Estimated by a model fitted to DFT

Crystal  Theory  Remark  Interfacial work of separation [J m⁻²]
Pm-3n Nb3Te(100) on I-42d CaGeN2(110)  ML-predicted r2SCAN+rVV10  this method failed a lab check: work of separation  3.09
YB6(111) on top of Zr3Al3C5(0001)  ML-predicted r2SCAN+rVV10  -  2.16
W2C(010) on top of Au(111)  ML-predicted r2SCAN+rVV10  -  3.26
Ir4Si5(001) on top of Rh(111)  ML-predicted r2SCAN+rVV10  -  4.51
PtIn2(111) on top of Ru5Si3(110)  ML-predicted r2SCAN+rVV10  -  2.63
NbRu(101) on top of TaNi3(100)  ML-predicted r2SCAN+rVV10  -  4.93
TiRe(110) on top of IrO2(110)  ML-predicted r2SCAN+rVV10  -  4.94
Ta4AlC3(0001) on top of AlN(0001)A  ML-predicted r2SCAN+rVV10  this method failed a lab check: work of separation  4.21
film of Ir(001) on Ta2C(0001) (anti-CdI2 type)  ML-predicted r2SCAN+rVV10  this method has passed no lab check, and failed one on pairs that react  7.35
BaSnO3(110) on top of GdScO3(001)  ML-predicted r2SCAN+rVV10  -  3.26
Ru(10-11) on top of CaO(100)  ML-predicted r2SCAN+rVV10  this method failed a lab check: work of separation  1.11
F-43m NbFeSb(110) on I-43m Li3NbO4(110)  ML-predicted r2SCAN+rVV10  -  0.86
SrNbO3(010) on top of ZnGa2O4(100)  ML-predicted r2SCAN+rVV10  this method failed a lab check: work of separation  3.29
WP2(010) on top of NiSi(011)  ML-predicted r2SCAN+rVV10  -  2.92
Pnma SrRuO3(010) on Fd-3m ZrW2(110)  ML-predicted r2SCAN+rVV10  -  4.82
P6/mmm NbAu2(10-10) on Fm-3m Ir2P(110)  ML-predicted r2SCAN+rVV10  -  4.43
VTc(110) on top of NbSi2(0001)  ML-predicted r2SCAN+rVV10  -  5.01
Pt(110) on top of Sc2C(01-11)  ML-predicted r2SCAN+rVV10  -  4.36
monoclinic ZrO2(110) on top of ZrS2(0001)  ML-predicted r2SCAN+rVV10  -  0.49
cubic C(111) on top of Ba3W2O9(11-20)  ML-predicted r2SCAN+rVV10  -  0.46
YB6(111) on top of NaBiO3(0001)  ML-predicted r2SCAN+rVV10  this method failed a lab check: work of separation  2.99
film of Ir(111) on NbO(110) (niobium monoxide type)  ML-predicted r2SCAN+rVV10  this method has passed no lab check, and failed one on pairs that react  3.74
trigonal Pr2O3(0001) on top of RbSmO2(10-11)  ML-predicted r2SCAN+rVV10  -  0.73
Fm-3m Mg2Sn(111) on R-3m Bi2Te2Se(0001)  ML-predicted r2SCAN+rVV10  -  0.45
Cmc21 K2S3(010) on P3121 GeO2(10-11)  ML-predicted r2SCAN+rVV10  -  0.88
HfB12(111) on top of Ta(111)  ML-predicted r2SCAN+rVV10  -  5.84
NiSi2(110) on top of Cs2O(10-14)  ML-predicted r2SCAN+rVV10  this method failed a lab check: work of separation  0.62
TbHg(100) on top of V2GaC(0001)  ML-predicted r2SCAN+rVV10  -  3.51
Ti4O5(100) on top of InS(010)  ML-predicted r2SCAN+rVV10  this method failed a lab check: work of separation  2.13
Ca3SnO(100) on top of BaCl2(100)  ML-predicted r2SCAN+rVV10  -  0.61
Ag3Sn(100) on top of Zr(0001)  ML-predicted r2SCAN+rVV10  -  2.81
Fm-3m InTe(100) on P63/mmc MoTe2(0001)  ML-predicted r2SCAN+rVV10  this method failed a lab check: work of separation  0.34